Calculated results with some random noise added

Task: estimate the approximate HSE06 result for Ba substituting for Hf paired with Nb occupying one Hf site at nearest-neighbour distance in monoclinic HfO2.
Answer: location of ε(-2/-3) above the valence band edge 5.47 eV

Task: estimate the approximate HSE06 result for a complex of substitutional Hf on the Zr sublattice and a Ti atom occupying a Zr site in monoclinic ZrO2.
Answer: 0/-1 level relative to the VBM 3.81 eV

Task: estimate the approximate HSE06 result for N on O's site next to P on Si's site in low quartz (SiO2) (remark: the host may rearrange around N_O–P_Si(-2)).
Answer: transition level above valence band (0/-2) 7.03 eV

Task: estimate the approximate HSE06 result for a nearest-neighbor pair of a fluorine interstitial and lithium in place of one zinc atom in InGaZnO4 [P2/m] (an ordered alloy) (remark: Li_Zn–F_i(0) can rearrange into a lower defect; Li_Zn–F_i can rearrange into a lower defect).
Answer: transition level above valence band (+1/0) 0.33 eV

Q: What does approximate HSE06 give for O at an interstitial site as a nearest neighbour of S substituting for O in monoclinic Ga2O3?
A: The 0/-2 level, VBM-referenced is 3.9 eV.

Q: What does approximate HSE06 give for a nearest-neighbor pair of a H_i interstitial and a vacant germanium site in alpha-quartz GeO2 [P3121] (remark: v_Ge–H_i(+1) can rearrange into a lower defect; v_Ge–H_i can rearrange into a lower defect)?
A: The +1/0 charge-state transition energy above the VBM is 2.45 eV.

Q: What does approximate HSE06 give for C on the Al site next to substitutional Si on the Al sublattice in α-Al2O3?
A: The +2/+1 ionization level above the VBM is 3.93 eV.

Q: What does approximate HSE06 give for one Mg atom in place of a host Ti atom as a nearest neighbour of Mg on the Ti sublattice in tetragonal SrTiO3 [I4/mcm] (remark: sensitive to the host's soft mode; the perfect host can distort, which the reference lacks; the host may rearrange around Mg_Ti–Mg_Ti(0); the host may rearrange around Mg_Ti–Mg_Ti(-2))?
A: The thermodynamic charge transition level (0/-2) from the valence band is 0.8 eV.